Estimates from a network trained on simulations (not first-principles results)

Calculations on the (110) surface of CaYRh [I4mm] with an ML model of the study of adsorption in HSE06 (starting from r2SCAN's structures) yield an adsorption energy of O by HSE06 of -2.36 eV.

Calculations on a (112̄)-oriented surface of TaCo₂B₂ [C2/m] with ML-RPBE yield an adsorption energy of O by RPBE of -1.31 eV.